# Output of a DFT surrogate for possibly hypothetical materials

## TlHg$_{2}$InBr$_{4}$ [P1]
ML-hybrid DFT (HSE06) results
estimated VBM–CBM gap: 2.29 eV

## Ag2CdSnTe4 [I-42m], Ag on Cd's site
ML-r2SCAN+rVV10 with HSE06 band edges results
remark: further charges may be stable
E(0/−1) - E$_{VBM}$: 0.03 eV

## body-centered cubic Mo, dilute Ge impurity
ML-DFT (r2SCAN) results
solution energy E$_{sol}$ (elemental solute reference): -0.04 eV

## amorphous Se$_{40}$As$_{30}$S$_{26}$Sb$_{4}$
ML-r2SCAN+D3 results
remark: a learned potential made the glass
formation energy: -0.03 eV/atom

## BaLi$_{8}$Ca$_{7}$Sb$_{8}$ [P2$_{1}$/m]
ML-hybrid DFT (HSE06) results
estimated VBM–CBM gap: 1.05 eV

## La6Ga3BiN4O9 [C2/m]
ML-DFT (r2SCAN) results
ion-clamped dielectric constant: 5.69

## amorphous Ga$_{0.51}$Sn$_{0.36}$In$_{0.13}$O$_{1.68}$
ML-r2SCAN+rVV10 results
remark: a learned potential made the glass
Young's modulus E: 126 GPa

## InSn$_{3}$P$_{2}$ [P6$_{3}$/mmc], neutral missing P atom, phosphorus-rich environment
ML-DFT (r2SCAN) results
formation energy: 1.12 eV

## Ca(111) on top of α-MoB-structured MoB(110)
ML-r2SCAN+rVV10 results
remark: this method failed a lab check
ideal work of separation (W$_{sep}$): 2.39 J/m^2

## Ca$_{5}$Nb$_{2}$Ni$_{2}$PdO$_{14}$ [P2$_{1}$/c]
ML-hybrid DFT (HSE06) results
estimated VBM–CBM gap: 3.17 eV

## CaYCu$_{2}$Ge$_{2}$ (10$\bar{1}$1) [P$\bar{3}$m1]
ML-DFT (r2SCAN) results
WF: 3.43 eV

## Ca$_{4}$Gd$_{6}$CrO$_{16}$ [I$\bar{4}$]
ML-DFT (r2SCAN) results
ε(0): 22.0